Compound; Symmetry; Functional; Work function [eV]
CaYGa2(011) slab; Amm2; ML-r2SCAN; 3.01